* Ca2Ni3CuSb4 [P-4m2, no. 115]: ML-r2SCAN Im ε_inter at ħω = 1 eV 25.6
* HfMg2In [Cmcm, no. 63]: ML-r2SCAN Im ε_inter at ħω = 1 eV 29.4
* SrMg4Au5 [P4/mmm, no. 123]: ML-r2SCAN Im ε_inter at ħω = 1 eV 32.5
* Sc4Cu4SbTe7 [P-6c2, no. 188]: ML-r2SCAN+rVV10 Im ε_inter at ħω = 1 eV 5.7